Estimates, from a fitted model

Columns: ML-estimated C13 [gigapascals]; ML-estimated thermal conductivity [W m⁻¹ K⁻¹]; ML-estimated Debye temperature [K]
Ga<sub>2</sub>V 49.4 5.4 410
F<sub>2</sub> [P6<sub>3</sub>/mmc] 2.27 2.47 160
IrMnCoO<sub>6</sub> 146 7.6 480
Dy<sub>3</sub>V<sub>3</sub>Ta<sub>4</sub>O<sub>22</sub> 85 2.88 380
Eu<sub>0.85</sub>Ba<sub>0.15</sub>Zn<sub>2</sub>As<sub>2</sub> 30.7 2.25 260
Rh<sub>3</sub>F 157 43.8 390
EuBF<sub>6</sub> 21.0 2.98 300
TmPS<sub>2</sub> 24.5 2.61 250